Approximate values: calculated results with some random noise added.

Entry for selenium occupying germanium or silicon sites at the interface of silicon grown on (001)-oriented Si₀.₇₅Ge₀.₂₅ (1.66×10¹⁴ cm⁻²) (remark: the alloy is an ordered stand-in): approximate HSE06 segregation energy from bulk Si₀.₇₅Ge₀.₂₅ = 0.0 eV.
Property: valence-band edge of Cu₂SnS₃ above that of Ga₂Se₃; system: Cc Cu2SnS3(010) on Cc Ga2Se3(010); approximate r2SCAN+rVV10 with HSE06 band edges value: about 0.50 eV.
The short answer is that the approximate r2SCAN with HSE06 band edges Ec − EF at the interface for ZrSi2 on 6H-SiC(000-1) (remark: this method failed its lab check) is 2.05 eV.
Turning to the Al₀.₁₈₇₅Ga₀.₈₁₂₅As₀.₅Sb₀.₅/GaAsSb (62.5% Sb) heterojunction, (001) orientation, at the in-plane lattice constant of InP, the approximate HSE06 + spin-orbit coupling conduction-band edge of GaAs₀.₃₇₅Sb₀.₆₂₅ above that of Al₀.₁₈₇₅Ga₀.₈₁₂₅As₀.₅Sb₀.₅ amounts to about -0.22 eV.
The value we adopt for the approximate HSE06 (Ansatz, unrelaxed) E_seg relative to the bulk of P substituting for Si in plane 4 (site 7, 4 Si neighbors) at the a-Ti₀.₅₀Si₀.₅₀/Si interface, wide sample 5 is about -0.52 eV.
This section concerns the Cl-Cl pair (Cl_S–Cl_S) in molybdenite (molybdenum(IV) sulfide) (P6₃/mmc), whose binding energy Eb (neutral pair from neutral constituents, > 0 is attractive) in approximate HSE06 is about 0.26 eV.
Property: unrelaxed W_sep; system: a crystalline Zr₃WN₄/amorphous zirconia stack, with 7 O/nm² at the interface (remark: a learned potential made the glass); approximate r2SCAN value: 5.05 J/m2.
